Surrogate-model predictions

Compound  Method  Work per unit area to separate the interface into two free surfaces [J m-2]
Pm$\bar{3}$m VRh$_{3}$(100)/P6$_{3}$/mmc Dy(0001)  ML-predicted r²SCAN+rVV10  4.3
Pbcn Mo$_{2}$C(111)/R$\bar{3}$ Mo$_{3}$Te$_{4}$(01$\bar{1}$2)  ML-predicted r²SCAN+rVV10  1.8